# Predictions of a model fitted to DFT for materials that may not exist (not first-principles results)

Crystal; Symmetry; Theory; Normalized volume derivative of the magnetic moment, (V/M)(dM/dV)
Ca₂RuIn intermetallic; Immm; ML-DFT-r2SCAN; 2.07
Zr₇Sc₇TaIr₈PdRu₇; P1; ML-DFT-r2SCAN; 5.09